At the ML-r2SCAN with spin–orbit coupling level, monoclinic ordered Sn0.75Ge0.25Te (space group #6) shows a conduction spin splitting coefficient α of 0.8716 eV Å.

According to ML-r2SCAN with spin–orbit coupling, rhombohedral NaScBr3 (space group #146) has a conduction spin splitting coefficient α of 0.0803 eV Å.

According to ML-r2SCAN with spin–orbit coupling, orthorhombic C6H6BrN (space group #62) has a conduction spin splitting coefficient α of 0.0000 eV Å.

According to ML-r2SCAN with spin–orbit coupling, orthorhombic MgSn(CH2)3 (space group #71) has a conduction spin splitting coefficient α of 0.0000 eV Å.

At the ML-r2SCAN with spin–orbit coupling level, Ca3Ga2Te6 (space group C2/c) shows a conduction spin splitting coefficient α of 0.0000 eV Å.

According to ML-r2SCAN with spin–orbit coupling, cubic Rb2NaBiF6 (space group #225) has a conduction spin splitting coefficient α of 0.0000 eV Å.

According to ML-r2SCAN with spin–orbit coupling, monoclinic Ac2YI2BrF6 (space group #5) has a conduction spin splitting coefficient α of 0.1097 eV Å.

According to ML-r2SCAN with spin–orbit coupling, monoclinic Ba3UO2(TeO3)4 (space group #15) has a conduction spin splitting coefficient α of 0.0000 eV Å.

According to ML-r2SCAN with spin–orbit coupling, hexagonal HgThMo3O12 (space group #176) has a conduction spin splitting coefficient α of 0.0000 eV Å.

According to ML-r2SCAN with spin–orbit coupling, monoclinic Ta2CoIrSn2 (space group #6) has a conduction spin splitting coefficient α of 0.0944 eV Å.

According to ML-r2SCAN with spin–orbit coupling, orthorhombic P4Se3 (space group #62) has a conduction spin splitting coefficient α of 0.0000 eV Å.

At the ML-r2SCAN with spin–orbit coupling level, triclinic C8H10F2Cl4N6O2Mn (space group #2) shows a conduction spin splitting coefficient α of 0.0000 eV Å.

At the ML-r2SCAN with spin–orbit coupling level, orthorhombic Ca2MgSbAs (space group #36) shows a conduction spin splitting coefficient α of 0.1080 eV Å.

According to ML-r2SCAN with spin–orbit coupling, monoclinic Na2Sn2S3 (space group #15) has a conduction spin splitting coefficient α of 0.0000 eV Å.

According to ML-r2SCAN with spin–orbit coupling, triclinic Ca3V2Si2W3O21 (space group #2) has a conduction spin splitting coefficient α of 0.0000 eV Å.

According to ML-r2SCAN with spin–orbit coupling, monoclinic YBiTe3 (space group #11) has a conduction spin splitting coefficient α of 0.0000 eV Å.